Output of a DFT surrogate for possibly hypothetical materials (not first-principles results):

Formula  Symmetry  Theory  Direct absorption edge (α = 10 μm⁻¹) [eV]
TiO(OH)2  P2_1/c, #14  ML-r2SCAN shifted to the HSE06 gap  5.04
Ca2LaAlO6  P2  ML-r2SCAN+U shifted to the HSE06 gap  5.79
Zn2MoSiO6  P1, #1  ML-r2SCAN+U shifted to the HSE06 gap  3.49
CsScMnF6  P63mc  ML-r2SCAN+U shifted to the HSE06 gap  8.32
CsLa2AgSe2S2  P4_2/nnm, #134  ML-r2SCAN+rVV10 shifted to the HSE06 gap  3.43
Sr4Ti3O10  Pbca, #61  ML-r2SCAN shifted to the HSE06 gap  4.40
C12H19N3O4  Pc, #7  ML-r2SCAN+rVV10 shifted to the HSE06 gap  3.73
Cs4TiO4  P21/c  ML-r2SCAN+rVV10 shifted to the HSE06 gap  5.40
ordered CsKAgI1.5Br1.5  P1, #1  ML-r2SCAN+rVV10 shifted to the HSE06 gap  4.68
BaLi2Np2Co2B4S13  P2, #3  ML-r2SCAN+rVV10 shifted to the HSE06 gap  3.06
CuAlGeS4  I-4  ML-r2SCAN shifted to the HSE06 gap  3.38
SiP2S6  Fdd2, #43  ML-r2SCAN+rVV10 shifted to the HSE06 gap  3.87
NiP2H28C17S4N2  P2_1/m, #11  ML-r2SCAN+rVV10 shifted to the HSE06 gap  4.53
phenakite-type LiGaSiO4  -  ML-r2SCAN shifted to the HSE06 gap  7.22
CaGeI4  C2/m, #12  ML-r2SCAN+rVV10 shifted to the HSE06 gap  3.56
Cs3Zr3Te2O16  P1, #1  ML-r2SCAN shifted to the HSE06 gap  3.59
Sr2RhBiS5  Cmc2_1, #36  ML-r2SCAN shifted to the HSE06 gap  2.18
Rb3I2F  P-3m1, #164  ML-r2SCAN+rVV10 shifted to the HSE06 gap  5.70
NaZrTlI2Cl4  P4mm  ML-r2SCAN+rVV10 shifted to the HSE06 gap  3.60
Cs2IrCl4F2  P1, #1  ML-r2SCAN+rVV10 shifted to the HSE06 gap  2.84
Ge36H42Cr  C2, #5  ML-r2SCAN+rVV10 shifted to the HSE06 gap  2.32
Ba2H3(OH)  P2_1/m, #11  ML-r2SCAN+rVV10 shifted to the HSE06 gap  4.58
BaCdSiTe4  Ama2, #40  ML-r2SCAN+rVV10 shifted to the HSE06 gap  2.80
Na2CuSbS4  I-42m, #121  ML-r2SCAN shifted to the HSE06 gap  2.43